Estimates from a network trained on simulations for known or invented materials (not calculations)

Calculations on Hf<sub>2</sub>AgPd<sub>5</sub> (Immm, orthorhombic) with ML-DFT (r2SCAN) yield a total solar absorptance of an opaque surface of 46.7 %.